Output of a DFT surrogate for real and hypothetical materials (not simulated directly):

formula & symmetry & case & functional & remark & transition level above valence band (+1/0) [eV] \\
\hline
MgCu2SiTe4 & I-42m & Fe substitutional on Mg & ML-r2SCAN+rVV10 with HSE06 band edges & further charges may be stable & 0.04 \\